Approximate values from a learned model for materials that may not exist (not simulated directly)

We ran an ML model of a dielectric-dependent hybrid + SOC on Sr0.5Pb0.5Zr0.75Sn0.25O3/SrHf0.75Ti0.25O3 on K0.5Ag0.5Nb0.75Sb0.25O3(001) (remark: this method failed a lab check) and found that its ΔE_c (SrHf0.75Ti0.25O3 relative to Sr0.5Pb0.5Zr0.75Sn0.25O3) is -0.38 eV.

We ran ML-r2SCAN+rVV10 on HfS3Sc (space group P21/m, no. 11) and found that its estimated bandgap energy is 0.00 eV.

We ran ML-r2SCAN on crystalline Hf3NbC4 on amorphous ZrO2 with 4.5 O/nm² between them (remark: a learned potential made the glass) and found that its work of separation with slabs frozen at the interface geometry is 4.13 J/m2.

We ran ML-r2SCAN+rVV10 on In-Ge-Ga-O glass (cation ratio In:Ge:Ga = 50:38:12) (remark: a learned potential made the glass) and found that its Young's modulus is 95 GPa.

When amorphous Si40Mg39Sc21 oxide is calculated with ML-r2SCAN (remark: a learned potential made the glass), the estimated energy gap including band tails is 4.31 eV.

We ran ML-r2SCAN on amorphous SiO2/HfO2 with an oxide layer of 50% Al and 50% Ra (remark: a learned potential made the glass; this method failed a lab check; the HfO2 is largely crystalline) and found that its Vth change is -0.607 V.

When BaIn2Se4 (space group Cccm) (at 300 K) is calculated with ML-r2SCAN+rVV10, the lattice thermal conductivity κ_l in the absence of isotopic disorder is 2.03 W/m·K.

When AlBa3O (space group Pm-3m, no. 221) is calculated with ML-r2SCAN+rVV10, the ΔE_f is -1.26 eV atom⁻¹.

We ran ML-r2SCAN on AgAuO2 (space group P21/c, no. 14) and found that its electron effective mass m* is 0.87 m_e.

We ran ML-r2SCAN on Au4Cu2Y (space group I4/mmm, no. 139) and found that its unscreened plasma frequency is 5.12 eV.

When Ga2Mg2N4Sr (space group Cc, no. 9) is calculated with ML-r2SCAN, the high-frequency dielectric constant ε_∞ (r2SCAN) is 5.37.

When the Co3Fe2Sn(2 0 1) surface (space group P4/nmm, no. 129) is calculated with ML-r2SCAN, the H adsorption energy (r2SCAN) is -0.70 eV.